According to ML-r2SCAN+rVV10, the (100) surface of La5Si3N (Cmm2) has a WF of 2.3 eV.

At the ML-r2SCAN meta-GGA level, Y3Al3PdCuAg (P-6) shows a plasma frequency ωp of 3.7 eV.

According to ML-r2SCAN meta-GGA, Cu1 Mn3 Pd12 (P4/mmm, no. 123) has a predicted band gap Eg of 0.0 eV.

According to ML-r2SCAN meta-GGA, Sr8SnHg21Au6 (P-3m1) has a predicted band gap Eg of 0.0 eV.